Machine-learning estimates, not calculations

Cmcm YSi(001) on P-3m1 CaCd2Sb2(0001) by surrogate r2SCAN+rVV10 (remark: this method failed a lab check: work of separation) -> W$_{sep}$ 1.3 J m-2
PtSi(101) (Pnma) on top of Ni$_2$Si(101) (Pnma) by surrogate r2SCAN+rVV10 -> W$_{sep}$ 3.6 J m-2
KMnF$_3$(111) (Pm$\bar{3}$m) on top of UO$_3$(110) (Pm$\bar{3}$m) by surrogate r2SCAN+rVV10 -> W$_{sep}$ 1.3 J m-2
CoGe(100) (C2/m) on top of NbTe$_2$(20$\bar{1}$) (C2/m) by surrogate r2SCAN+rVV10 -> W$_{sep}$ 1 J m-2
NbN(10$\bar{1}$0) (P$\bar{6}$m2) on top of Ag$_2$GeO$_3$(010) (P2$_1$2$_1$2$_1$) by surrogate r2SCAN+rVV10 (remark: this method failed a lab check: work of separation) -> W$_{sep}$ 1.3 J m-2
R-3m PtCoO2(0001) on I222 Ag2BaSnS4(100) by surrogate r2SCAN+rVV10 (remark: this method failed a lab check: work of separation) -> W$_{sep}$ 2.7 J m-2
Nb(100) (Im$\bar{3}$m) on top of InGaP$_2$(100) (P$\bar{4}$m2) [zincblende (110)] by surrogate r2SCAN+rVV10 (remark: this method failed a lab check: work of separation) -> W$_{sep}$ 3.6 J m-2
Fe$_2$B(101) (I4/mcm) on top of LaZn$_5$(10$\bar{1}$0) (P6/mmm) by surrogate r2SCAN+rVV10 -> W$_{sep}$ 3 J m-2
Ni$_3$C(01$\bar{1}$2) (R$\bar{3}$c) on top of Ga$_2$O$_3$(10$\bar{1}$1) (R$\bar{3}$c) by surrogate r2SCAN+rVV10 (remark: this method failed a lab check: work of separation) -> W$_{sep}$ 2.3 J m-2
W(110) (Im$\bar{3}$m) on top of CrSi$_2$(10$\bar{1}$0) (P6$_2$22) by surrogate r2SCAN+rVV10 (remark: this method failed a lab check: work of separation) -> W$_{sep}$ 4.7 J m-2
Ir(111) (Fm$\bar{3}$m) on top of InP(111)B (F$\bar{4}$3m) by surrogate r2SCAN+rVV10 (remark: this method failed a lab check: work of separation) -> W$_{sep}$ 3.4 J m-2
Si(100) (Fd$\bar{3}$m) on top of DyCl$_3$(001) (Cmcm) by surrogate r2SCAN+rVV10 -> W$_{sep}$ 0.3 J m-2
TiTc(100) (Pm$\bar{3}$m) on top of SrZnF$_4$(001) (I4$_1$/a) by surrogate r2SCAN+rVV10 (remark: this method failed a lab check: work of separation) -> W$_{sep}$ 1.3 J m-2
ScB$_{12}$(110) (Fm$\bar{3}$m) on top of Pd$_3$B(001) (Pnma) by surrogate r2SCAN+rVV10 -> W$_{sep}$ 3.4 J m-2
V$_3$S(100) (I$\bar{4}$2m) on top of Pd$_2$B(010) (Pnnm) by surrogate r2SCAN+rVV10 -> W$_{sep}$ 3 J m-2
Nb(110) (Im$\bar{3}$m) on top of CaGeN$_2$(100) (I$\bar{4}$2d) by surrogate r2SCAN+rVV10 (remark: this method failed a lab check: work of separation) -> W$_{sep}$ 4.1 J m-2
Fm-3m YN(100) on R-3m KErTe2(10-11) by surrogate r2SCAN+rVV10 -> W$_{sep}$ 0.4 J m-2
Li(110)/KBr(001) by surrogate r2SCAN+rVV10 (remark: this method failed a lab check: a work of adhesion's change between two substrates) -> W$_{sep}$ 0.3 J m-2
P-3m1 Ti2O(01-11) on R-3m HgIn(11-20) by surrogate r2SCAN+rVV10 -> W$_{sep}$ 2 J m-2